Machine-learning estimates, not calculations

SiC in F-43m, S_C-V_C pair in charge state -1, 3C | ML-predicted r2SCAN | migration barrier: 3.96 eV